Machine-learning estimates, not calculations

Calculations on a film of Sr3BiN(110) [Pm-3m] on ZnGeN2(010) [Pna2_1] with ML-r2SCAN+rVV10 yield an ideal work of separation (W_sep) of 1.4 J m⁻².
Calculations on a film of YGe3(010) [Cmcm] on Sr2NI(11-20) [R-3m] with ML-r2SCAN+rVV10 (remark: this method failed a lab check: work of separation) yield an ideal work of separation (W_sep) of 1.1 J m⁻².
Calculations on a film of AgCuS(110) [Cmcm] on Cu3TaSe4(110) [P-43m] with ML-r2SCAN+rVV10 yield an ideal work of separation (W_sep) of 1 J m⁻².
With ML-r2SCAN+rVV10, we obtain for a film of KYS2(10-14) [R-3m] on Cs2HgO2(110) [I4/mmm] an ideal work of separation (W_sep) of 0.6 J m⁻².
Calculations on P-421c Pd4S(100) on R-3m Sr2NI(10-14) with ML-r2SCAN+rVV10 (remark: this method failed a lab check: work of separation) yield an ideal work of separation (W_sep) of 1.5 J m⁻².
With ML-r2SCAN+rVV10, we obtain for a film of NiB(111) [Cmcm] on TaN(10-10) [P-6m2] an ideal work of separation (W_sep) of 2.1 J m⁻².
With ML-r2SCAN+rVV10, we obtain for the Co2Si-structured Ni2Si(101)/Cr(110) interface (remark: this method has passed no lab check, and failed one on pairs that react) a separation work of 4.3 J m⁻².
Calculations on a film of SrZn2P2(0001) [P-3m1] on Pd3P2S8(0001) [P-3m1] with ML-r2SCAN+rVV10 yield an ideal work of separation (W_sep) of 0.2 J m⁻².
Calculations on a film of PtSe2(0001) [P-3m1] on YSi(010) [Cmcm] with ML-r2SCAN+rVV10 yield an ideal work of separation (W_sep) of 1.5 J m⁻².
Calculations on a film of NdCd(110) [Pm-3m] on YSi2(10-10) [P6/mmm] with ML-r2SCAN+rVV10 yield an ideal work of separation (W_sep) of 1.9 J m⁻².
With ML-r2SCAN+rVV10, we obtain for a film of Be(10-10) [P6_3/mmc] on TaRu(101) [P4/mmm] an ideal work of separation (W_sep) of 4.8 J m⁻².
With ML-r2SCAN+rVV10, we obtain for a film of Sb(0001) [R-3m] on HoRh(111) [Pm-3m] an ideal work of separation (W_sep) of 2.2 J m⁻².
With ML-r2SCAN+rVV10, we obtain for a film of W5Si3(110) [I4/mcm] on Nb2Se3(10-1) [P2_1/m] an ideal work of separation (W_sep) of 1.5 J m⁻².
With ML-r2SCAN+rVV10, we obtain for a film of YbPd(111) [Pm-3m] on CdSe(10-10) [P6_3mc] (remark: this method failed a lab check: work of separation) an ideal work of separation (W_sep) of 1.8 J m⁻².
With ML-r2SCAN+rVV10, we obtain for a film of MoP(10-10) [P-6m2] on WP2(021) [Cmc2_1] an ideal work of separation (W_sep) of 1.6 J m⁻².
Calculations on a film of LaNbO4(22-1) [C2/c] on GdTaO4(010) [P2/c] with ML-r2SCAN+rVV10 yield an ideal work of separation (W_sep) of 1.6 J m⁻².
Calculations on a film of MgB2(0001) [P6/mmm] on AlInP2(112) [P-4m2] [zincblende (110)] with ML-r2SCAN+rVV10 (remark: this method failed a lab check: work of separation) yield an ideal work of separation (W_sep) of 2.1 J m⁻².
With ML-r2SCAN+rVV10, we obtain for a film of Ti5Se4(110) [I4/m] on NdCd(100) [Pm-3m] an ideal work of separation (W_sep) of 1.7 J m⁻².
With ML-r2SCAN+rVV10, we obtain for a film of Mg(10-10) [P6_3/mmc] on Bi(0001) [R-3m] an ideal work of separation (W_sep) of 0.7 J m⁻².
Calculations on a film of Cu2ZnSnSe4(100) [I-4] on NaCl(100) [Fm-3m] with ML-r2SCAN+rVV10 yield an ideal work of separation (W_sep) of 0.2 J m⁻².
Calculations on a film of TiN(100) [Fm-3m] on Cu2ZnGeS4(110) [I-42m] with ML-r2SCAN+rVV10 (remark: this method failed a lab check: work of separation) yield an ideal work of separation (W_sep) of 0.8 J m⁻².
With ML-r2SCAN+rVV10, we obtain for a film of FePt(100) [P4/mmm] on B6O(10-11) [R-3m] (remark: this method failed a lab check: work of separation) an ideal work of separation (W_sep) of 2.9 J m⁻².
With ML-r2SCAN+rVV10, we obtain for a film of Na(100) [Im-3m] on Ba3P4(110) [Fdd2] (remark: this method failed a lab check: work of separation) an ideal work of separation (W_sep) of 0.5 J m⁻².
Calculations on a film of NbN(100) [Fm-3m] on AgTaF6(001) [P4_2/mcm] with ML-r2SCAN+rVV10 (remark: this method failed a lab check: work of separation) yield an ideal work of separation (W_sep) of 0.8 J m⁻².